Surrogate-model predictions for possibly hypothetical materials:

ML-RPBE run on Nb₄AgC₃Bi (101̄1) surface (space group P3m1, #156) finished: *CO adsorption energy ΔE from RPBE = -1.36 eV
ML-r2SCAN meta-GGA run on Ce₂Te₃ (0001) surface (space group R3̄m, #166) finished: meta-GGA (r2SCAN) adsorption energy for *H = 0.83 eV
ML-RPBE run on InZn₂AgSe₄ (102) surface (space group I4̄2m, #121) finished: *OOH adsorption energy ΔE from RPBE = 4.12 eV
ML-RPBE run on V₂LiRbO₆ (001) surface (space group C2/c, #15) finished: E_ads(O) from RPBE = 3.70 eV
ML-RPBE run on Zn₁₀Co₂Sc (021) surface (space group Cmcm, #63) finished: E_ads(C) from RPBE = 2.39 eV
ML-RPBE run on ZnCo₂Sb (311) surface (space group Fm3̄m, #225) finished: E_ads(N) from RPBE = 0.19 eV
an ML model of the study of adsorption in HSE06+D4 (starting from r2SCAN+rVV10's structures) run on Li4Mo4N7 (space group R3m), (11-20) surface finished: ΔE_ads of H (HSE06-D4) = -1.28 eV
ML-r2SCAN meta-GGA run on TmGd₃B₁₂C₃₆ (110) surface (space group Pma2, #28) finished: meta-GGA (r2SCAN) adsorption energy for *O = -1.34 eV